Neural-network predictions for possibly hypothetical materials (not first-principles results):

ML-DFT (r2SCAN) run on Rb4La3Zn2N27 [Pna21], at T = 300 K finished: isotopically pure lattice thermal conductivity = 0.58 W/(m K)
ML-r²SCAN+rVV10 run on Zn3Cd2Si5Sb10 [P21/c] finished: mean lattice thermal conductivity with one isotope of each element at 300 K by the Boltzmann equation in r2SCAN = 5.7 W/(m K)
ML-DFT (r2SCAN) run on Li3TcN3 [P21/c], at 300 K finished: isotopically pure lattice thermal conductivity = 5.6 W/(m K)
ML-DFT (r2SCAN) run on Pd3SnO8 [Pmn21] finished: mean lattice thermal conductivity with one isotope of each element at 300 K by the Boltzmann equation in r2SCAN = 36 W/(m K)
ML-DFT (r2SCAN) run on Gd2Au4O9 [P4122], at T = 300 K finished: isotopically pure lattice thermal conductivity = 6.2 W/(m K)
ML-r²SCAN+rVV10 run on Rb2UCu2Se2O2 [C2/m], at T = 300 K finished: isotopically pure lattice thermal conductivity = 1.30 W/(m K)
ML-DFT (r2SCAN) run on BGaO3 [Fmmm], at T = 300 K finished: isotopically pure lattice thermal conductivity = 11.1 W/(m K)
ML-DFT (r2SCAN) run on TmSbO4 [P-1] finished: mean lattice thermal conductivity with one isotope of each element at 300 K by the Boltzmann equation in r2SCAN = 5.2 W/(m K)
ML-DFT (r2SCAN) run on natrotantite (Na2Ta4O11), at T = 300 K finished: isotopically pure lattice thermal conductivity = 1.98 W/(m K)
ML-r²SCAN+rVV10 run on Bi2Ga4Te9 [P21/m] finished: mean lattice thermal conductivity with one isotope of each element at 300 K by the Boltzmann equation in r2SCAN = 0.64 W/(m K)
ML-r²SCAN+rVV10 run on Li2Be3Ag4Br12 [I-42m] finished: mean lattice thermal conductivity with one isotope of each element at 300 K by the Boltzmann equation in r2SCAN = 0.33 W/(m K)
ML-DFT (r2SCAN) run on Zn2TeS [P-4m2], at T = 300 K finished: isotopically pure lattice thermal conductivity = 13.0 W/(m K)
ML-DFT (r2SCAN) run on SnMoO5 [P21], at T = 300 K finished: isotopically pure lattice thermal conductivity = 5.2 W/(m K)
ML-r²SCAN+rVV10 run on Li2SrThSe4 [P2/m] finished: mean lattice thermal conductivity with one isotope of each element at 300 K by the Boltzmann equation in r2SCAN = 1.50 W/(m K)
ML-DFT (r2SCAN) run on ScVPt2Sn2 [Pmn21], at T = 300 K finished: isotopically pure lattice thermal conductivity = 8.6 W/(m K)
ML-DFT (r2SCAN) run on ZnGaAlTe4 [I-4], at T = 300 K finished: isotopically pure lattice thermal conductivity = 6.1 W/(m K)
ML-DFT (r2SCAN) run on C10H7O5W [I-4m2] finished: mean lattice thermal conductivity with one isotope of each element at 300 K by the Boltzmann equation in r2SCAN = 1.50 W/(m K)
ML-r²SCAN+rVV10 run on TlNaSe2 [R-3m], at T = 300 K finished: isotopically pure lattice thermal conductivity = 1.22 W/(m K)
ML-DFT (r2SCAN) run on BaPt2O5 [Fmmm], at T = 300 K finished: isotopically pure lattice thermal conductivity = 14.4 W/(m K)
ML-DFT (r2SCAN) run on AlV3O9 [I41/amd] finished: mean lattice thermal conductivity with one isotope of each element at 300 K by the Boltzmann equation in r2SCAN = 2.33 W/(m K)
ML-r²SCAN+rVV10 run on CuO2 [C2/c] finished: mean lattice thermal conductivity with one isotope of each element at 300 K by the Boltzmann equation in r2SCAN = 19.1 W/(m K)
ML-DFT (r2SCAN) run on CsBSe3 [P21/c] finished: mean lattice thermal conductivity with one isotope of each element at 300 K by the Boltzmann equation in r2SCAN = 0.54 W/(m K)
ML-DFT (r2SCAN) run on KBiWMoO8 [I-4] finished: mean lattice thermal conductivity with one isotope of each element at 300 K by the Boltzmann equation in r2SCAN = 1.02 W/(m K)
ML-DFT (r2SCAN) run on RbTaUO6 [Ima2], at T = 300 K finished: isotopically pure lattice thermal conductivity = 1.40 W/(m K)